Estimates, from a fitted model

Columns: ML-estimated Debye temperature [kelvin]; ML-estimated Young's modulus [gigapascals]
K5InS4: 215 25.2
CaSiP: 432 97
Ti3Te (P63/mmc): 277 120
Co2GaF4: 400 100
Nb5Ru3 (Cmmm): 381 242
MgSnAs2: 265 60
Ag0.99Cu0.01CrSe2: 172 58
PCu: 346 117
Hf0.9Nb0.1: 190 108
DyPdB3: 467 249
Sc2Zn5In: 336 123
Yb2Ge17: 285 98
Ho2B2PtRh5: 328 219
Nb0.92Ta0.08V: 300 111
Cu2HgAl2S5 (Cm): 283 76
SmZnCu2Sn2: 300 118